# ML estimates for materials that may not exist

| Compound | Symmetry | System | Theory | Result |
|---|---|---|---|---|
| K-Rb-Cd-Bi compound K2Rb2CdBi2 | R-3m | at T = 300 K | ML-r2SCAN+rVV10 | κ_lat without phonon-isotope scattering 0.6 W/(m·K) |
| Mg3MoSe3S | R3m | at 300 K | ML-r2SCAN | κ_lat without phonon-isotope scattering 9 W/(m·K) |
| Rb2Sn2BiSb | P3m1 | at 300 K | ML-r2SCAN+rVV10 | κ_lat without phonon-isotope scattering 1.5 W/(m·K) |
| Ag2In2Se3S | C2 | - | ML-r2SCAN+rVV10 | average lattice thermal conductivity κ_L at 300 K without isotope scattering (Boltzmann transport equation, r2SCAN) 0.5 W/(m·K) |